formula & symmetry & case & functional & remark & formation energy at the VBM for charge state -1 [eV] \\
\hline
cubic BAs (boron arsenide) & F-43m, no. 216 & Be replacing B (BeB), in the growth limit that most favours this defect & ML-r2SCAN+rVV10 with HSE06 band edges & further charges may be stable & 1.28 \\
orthorhombic ordered W0.5Mo0.5S2 & Cmm2, no. 35 & interstitial H (H_i), in the growth limit that most favours this defect & ML-r2SCAN+rVV10 with HSE06 band edges & further charges may be stable & 3.42 \\
monoclinic CoSbTe & P21/c, no. 14 & Sb vacancy defect (VSb), in the growth limit that most favours this defect & ML-r2SCAN with HSE06 band edges & further charges may be stable & 2.58 \\
orthorhombic LiScSe4U & Imma, no. 74 & Mg replacing Li (MgLi), in the growth limit that most favours this defect & ML-r2SCAN+rVV10 with HSE06 band edges & further charges may be stable & 3.06 \\
trigonal BaO6PSb & P-31c, no. 163 & P vacancy defect (VP), in the growth limit that most favours this defect & ML-r2SCAN with HSE06 band edges & further charges may be stable & 9.41 \\
tetragonal CuGaSe4Zn2 & I-42m, no. 121 & F replacing Se (FSe), in the growth limit that most favours this defect & ML-r2SCAN with HSE06 band edges & further charges may be stable & 3.35 \\
Sr-celsian (strontium aluminosilicate) & C2/c, no. 15 & Mg replacing Al (MgAl), in the growth limit that most favours this defect & ML-r2SCAN with HSE06 band edges & further charges may be stable & 3.93 \\
Ba3InTe4Br & I4/mcm & In vacancy, in the growth that favours it most & ML-r2SCAN+rVV10 with HSE06 band edges & further charges may be stable & 2.82 \\
hexagonal ordered In0.25Al0.75S & P63/mmc, no. 194 & Sb replacing S (SbS), in the growth limit that most favours this defect & ML-r2SCAN+rVV10 with HSE06 band edges & further charges may be stable & 2.19 \\
orthorhombic Pb5S15Si3Zr2 & Pmm2, no. 25 & Si vacancy defect (VSi), in the growth limit that most favours this defect & ML-r2SCAN with HSE06 band edges & further charges may be stable & 2.90 \\
orthorhombic AlCaLaO4 & Pca21, no. 29 & antisite La on the Ca sublattice (LaCa), in the growth limit that most favours this defect & ML-r2SCAN with HSE06 band edges & further charges may be stable & 6.55 \\
tetragonal ScAsO4 (scandium arsenate) & I41/amd, no. 141 & antisite Sc on the As sublattice (ScAs), in the growth limit that most favours this defect & ML-r2SCAN with HSE06 band edges & further charges may be stable & 7.02 \\
tetragonal As4BeHgSn2 & I-4, no. 82 & As vacancy defect (VAs), in the growth limit that most favours this defect & ML-r2SCAN+rVV10 with HSE06 band edges & further charges may be stable & 1.68 \\
tetragonal BO (boron monoxide) & I-42d, no. 122 & O vacancy defect (VO), in the growth limit that most favours this defect & ML-r2SCAN with HSE06 band edges & further charges may be stable & 6.86 \\
monoclinic ordered Sb2Te0.5Se2.5 & P2/m, no. 10 & F replacing Te (FTe), in the growth limit that most favours this defect & ML-r2SCAN+rVV10 with HSE06 band edges & further charges may be stable & 1.20 \\
tetragonal As4Ga2SiZn & I-42m, no. 121 & interstitial H (H_i), in the growth limit that most favours this defect & ML-r2SCAN with HSE06 band edges & further charges may be stable & 2.91 \\
monoclinic MgSe3Zn2 & Cc, no. 9 & Se vacancy defect (VSe), in the growth limit that most favours this defect & ML-r2SCAN+rVV10 with HSE06 band edges & further charges may be stable & 4.98 \\
Ag2BeSnS4 & I-4 & V on Sn's site, in the growth that favours it most & ML-r2SCAN with HSE06 band edges & further charges may be stable & 2.03 \\
Ba4Hf3SnO12 & P-1 & Dy on Ba's site, in the growth that favours it most & ML-r2SCAN with HSE06 band edges & further charges may be stable & 7.61 \\
tetragonal Bi2K8Po & I41cd, no. 110 & interstitial H (H_i), in the growth limit that most favours this defect & ML-r2SCAN with HSE06 band edges & further charges may be stable & 1.91 \\
Zn2HfF8 & C2/m & interstitial Zn, in the growth that favours it most & ML-r2SCAN with HSE06 band edges & further charges may be stable & 9.30 \\
MgCd7Te8 & F-43m & Pm on Cd's site, in the growth that favours it most & ML-r2SCAN+rVV10 with HSE06 band edges & further charges may be stable & 4.09 \\
orthorhombic BeCdSe2 & Pna21, no. 33 & F replacing Se (FSe), in the growth limit that most favours this defect & ML-r2SCAN with HSE06 band edges & further charges may be stable & 3.89 \\
monoclinic AsGe2Hg2P3 & C2, no. 5 & Zn replacing P (ZnP), in the growth limit that most favours this defect & ML-r2SCAN with HSE06 band edges & further charges may be stable & 1.92 \\